Note: every value here is a machine-learned estimate of the named method's result; none was calculated or measured. Some random noise has been added.

Note that the ML-HSE binding energy (positive if they attract) (between neutral defects) for substitutional P on the O site adjacent to substitutional As on the O site (P_O–As_O) in θ-alumina (C2/m) is 0.72 eV.
Checked the ML-HSE binding energy of the complex (neutral pair from neutral constituents, > 0 is attractive) for the sodium-selenium pair (NaGa–SeN) in GaN (gallium(III) nitride) and got about 3.3 eV.
In ML-HSE, the binding energy of the complex (neutral defects, energy cost of separating the pair) associated with the F–Te complex (F_{i}–Te_{F}) in fluorite calcium fluoride is 1.6 eV.
The value we adopt for the ML-HSE binding energy of the complex (energy cost of separating the pair) for neutral pair from neutral constituents of Ni on Si's site next to Te on C's site in 3C-SiC (F-43m) is 3.44 eV.
This section concerns a germanium-for-scandium substitution neighboring a cobalt-for-scandium substitution (Ge_Sc–Co_Sc) in C-type scandia, whose binding energy of the complex (neutral defects, > 0 is attractive) in ML-HSE is 0.55 eV.
ML-HSE puts the pair binding energy (neutral defects, energy released on pairing) for a defect pair of Mg at the In position and H at the As position (Mg_In–H_As) in CuAu-I ordered As₂GaIn (No. 115, ordered alloy) at 1.21 eV.
Applied to the Sc_i-C_Si associate in β-silicon nitride, ML-HSE gives the binding energy E_b (neutral pair from neutral constituents, positive if bound) as 1.6 eV.
Property: E_bind for neutral defects (> 0 is attractive); system: a pair made of Be incorporated on the Zn sublattice and Cr at an interstitial site in wurtzite ZnO; ML-HSE value: 1.0 eV.
In ML-HSE, the binding energy of the complex (energy released on pairing) for neutral defects associated with the Zn–Cr complex (Zn_{i}–Cr_{i}) in alpha-quartz silicon(IV) oxide is about 0.39 eV.
Based on ML-HSE, the complex binding energy (isolated defects minus complex) for neutral pair from neutral constituents for the complex formed by a Li interstitial and a Sc interstitial in gallium monoarsenide (GaAs) is estimated at 0.60 eV.
ML-HSE predicts the binding energy (positive if they attract) (between neutral defects) for B on Hf's site next to Fe on Si's site in HfSiO4 (I41/amd) to be about 1.64 eV.
Q: What is the ML-HSE binding energy of the complex (neutral defects, positive if bound) for the gold-sodium pair (Au_i–Na_B) in h-BN (P6_3/mmc, #194)? A: 3.88 eV.
In the ML-HSE description of a Pd–Cl defect pair (Pd$_{Si}$–Cl$_{C}$) in 4H-SiC (P6$_{3}$mc), the pair binding energy for neutral defects (positive = bound) is 4.5 eV.
Next is the Sb-Na pair (Sb_Zn–Na_i) in wurtzite ZnO, where ML-HSE puts the binding energy E_b for neutral pair from neutral constituents (positive means attraction) at 0.9 eV.
The binding energy Eb for neutral pair from neutral constituents (> 0 is attractive) obtained with ML-HSE for Te incorporated on the O sublattice adjacent to interstitial F in α-tin monoxide is about 0.15 eV.
